Estimates from a network trained on simulations for materials that may not exist (not first-principles results):

RaCu2V2O8 in #122 was studied in ML-r2SCAN, where its log moment slope with log volume equals 0.08.
Ac36Zn3Cr8Rh in #38 was studied in ML-r2SCAN, where its log moment slope with log volume equals 0.84.